Rough figures, taken from calculations and perturbed at random

monoclinic HfO₂, defect pair of a tantalum substitutional on hafnium and nitrogen at an interstitial site (Ta_Hf–Nᵢ) by approximate HSE06 (remark: Ta_Hf–N_i can rearrange into a lower defect; N_i can rearrange into a lower defect) -> E_bind (> 0 is attractive) for Ta_Hf¹⁺ + Nᵢ³⁺ → (Ta_Hf-Nᵢ)⁴⁺ 0.15 eV